Estimated by a model fitted to DFT

## SmRh(110)/Hf2Si(211) interface
surrogate r2SCAN+rVV10 results
work of separation: 3.12 J m⁻²

## Pm-3n Nb3Sn(100) on I4/mmm In(110)
surrogate r2SCAN+rVV10 results
work of separation: 2.53 J m⁻²

## Pt(100)/Zr5Si3(10-10) interface
surrogate r2SCAN+rVV10 results
work of separation: 5.99 J m⁻²

## P4/mmm TiAl(110) on R-3m NaInSe2(10-14)
surrogate r2SCAN+rVV10 results
remark: this method failed a lab check: work of separation
work of separation: 1.55 J m⁻²

## Fm-3m Rh2P(100) on R-3c LaCuO3(01-12)
surrogate r2SCAN+rVV10 results
work of separation: 3.95 J m⁻²

## PtIn2(111)/LaRu2(100) interface
surrogate r2SCAN+rVV10 results
work of separation: 2.35 J m⁻²

## I41/amd Sn(110) on F-43m InP(110)
surrogate r2SCAN+rVV10 results
remark: this method failed a lab check: work of separation
work of separation: 0.86 J m⁻²

## Ir(100)/LaZn(110) interface
surrogate r2SCAN+rVV10 results
work of separation: 4.55 J m⁻²

## ZrMo2(111)/LuS(100) interface
surrogate r2SCAN+rVV10 results
work of separation: 2.41 J m⁻²

## I4/mcm Mo5Si3(100) on P6222 TaGe2(10-10)
surrogate r2SCAN+rVV10 results
work of separation: 4 J m⁻²

## monoclinic MoO2(10-1)/TlF3(010) interface
surrogate r2SCAN+rVV10 results
remark: this method failed a lab check: work of separation
work of separation: 1.05 J m⁻²

## P-6m2 LiPd(10-10) on Im-3m W(110)
surrogate r2SCAN+rVV10 results
work of separation: 4.03 J m⁻²

## R-3m Sb2Te3(0001) on Pnma K2SO4(001)
surrogate r2SCAN+rVV10 results
work of separation: 0.2 J m⁻²

## CuInS2(110)/InS(100) interface
surrogate r2SCAN+rVV10 results
work of separation: 0.62 J m⁻²

## LaRh2(111)/Nb2GaC(0001) interface
surrogate r2SCAN+rVV10 results
work of separation: 3.38 J m⁻²

## B13C2(0001)/ScAl3N4(010) [wurtzite (11-20)] interface
surrogate r2SCAN+rVV10 results
remark: this method failed a lab check: work of separation
work of separation: 3.48 J m⁻²